Estimated by a model fitted to DFT

Task: estimate the ML-estimated r²SCAN result for migration of the Ti interstitial in bixbyite indium sesquioxide (+3 charge state).
Answer: migration barrier 1.45 eV

Task: estimate the ML-r²SCAN result for migration of the Mn interstitial in rutile titania (+1 charge state).
Answer: migration barrier 1.04 eV

Task: estimate the surrogate r²SCAN result for Vac_Ta-mediated As_Ta diffusion in WC-type tantalum mononitride.
Answer: migration barrier 3.26 eV

Task: estimate the ML-predicted r²SCAN result for migration of the Sn interstitial in GaP (gallium(III) phosphide) (neutral).
Answer: migration barrier 0.86 eV

Q: What does surrogate r²SCAN give for Vac_Si-mediated La_Si diffusion in 4H-silicon carbide (-2 charge state)?
A: The migration barrier is 3.71 eV.

Task: estimate the surrogate r²SCAN result for Be migration by the vacancy mechanism in BAs (F-43m) (zinc-blende, on B's site, paired with a vacancy of B, charge -4).
Answer: migration barrier 3.29 eV

Q: What does ML-r²SCAN give for migration of the Mn interstitial in CdTe (cadmium telluride) (neutral)?
A: The migration barrier is 0.46 eV.

Q: What does surrogate r²SCAN give for Vac_C-mediated W_C diffusion in diamond-cubic carbon (-1 charge state)?
A: The migration barrier is 7.97 eV.